These calculated values have been blurred a little, so none is exact.

For the binding energy (positive if they attract) (B_Ga(0) + Cu_Ga(0) → B_Ga–Cu_Ga(0)) of B(Ga)-Cu(Ga) in gallium monoarsenide (GaAs), approximate HSE06 yields 0.21 eV.
Turning to the F interstitial at the interface between the Si layer and the underlying Si0.75Ge0.25(001) (1.66×10¹⁴ atoms/cm²) (remark: the alloy is an ordered stand-in), the approximate r²SCAN segregation energy (from the interior of Si0.75Ge0.25) amounts to -0.09 eV.
The approximate HSE06 number for the binding energy (positive if they attract) (Fermi level at mid-gap) of Lu(Hf)-W(Hf) in baddeleyite-type hafnium(IV) oxide is about 0.58 eV.
The approximate HSE06+SOC prediction for the hole barrier from the first layer into the second of the AlAsP (P content 75%)/InAlP (In content 37.5%) heterojunction (substrate: GaAs(001)) is about -0.2 eV.
Within approximate HSE06, the binding energy (positive if they attract) (Fermi level at the valence band's top) for Y(Sn)-Vac(O) in alpha-tin(II) oxide (remark: Y_Sn–v_O(+3) has rearranged away from the named sites) comes to -0.70 eV.
For a WTe2/MoSi2N4 heterobilayer, approximate r²SCAN+rVV10 with HSE06 band edges gives the electron barrier from the lower sheet into the upper as -0.36 eV.
This section concerns Y(Hf)-H(i) in hafnium zirconate (HfZrO4) (Pc, alloy with ordered site occupancy), whose binding energy (positive if they attract) (Fermi level at the conduction band's bottom) in approximate HSE06 is 0.15 eV.
For the SiGe (Ge content 93.75%)/InGaP (In content 37.5%) heterojunction (substrate: AlAs0.5P0.5(110)), we find the approximate HSE06+SOC hole barrier from the first layer into the second to be about 1.2 eV.
The value we adopt for the approximate r²SCAN free energy of segregation to grain boundaries of N in Rh at 650 K is about -1.3 eV.
If approximate r²SCAN is used for Br migration by the interstitial mechanism in GeO2 (P3121, α-quartz, charge +1), the resulting migration barrier (along [0 0 1]) is 1.13 eV.
